Calculated results with some random noise added

{"formula": "4H-SiC", "sg": "P63mc", "case": "Sc on Si's site next to interstitial O", "xc": "approximate HSE06", "reaction energy gain for Sc_Si(0) + O_i(+1) → Sc_Si–O_i(+1) [eV]": 1.48}
{"formula": "bixbyite In2O3", "case": "substitutional C on the O site directly beside Hf on the In sublattice", "xc": "approximate HSE06", "remark": "C_O–Hf_In(+2) has rearranged away from the named sites", "fixed-charge binding energy for C_O(+2) + Hf_In(+1) + e⁻ → C_O–Hf_In(+2) [eV]": -0.78}
{"formula": "α-Al2O3", "case": "N in place of one O atom next to a Cu_i interstitial", "xc": "approximate HSE06", "binding energy (positive if they attract) (N_O(0) + Cu_i(+2) → N_O–Cu_i(+2)) [eV]": 0.64}
{"formula": "cassiterite (SnO2)", "case": "In on Sn's site next to In on Sn's site", "xc": "approximate HSE06", "binding energy associated with In_Sn(-1) + In_Sn(-1) → In_Sn–In_Sn(-2) [eV]": -0.67}
{"formula": "α-quartz SiO2", "case": "complex of substitutional tin on the silicon sublattice and a Cu_i interstitial", "xc": "approximate HSE06", "energy lowering upon pairing, Sn_Si(0) + Cu_i(+2) → Sn_Si–Cu_i(+2) [eV]": 0.39}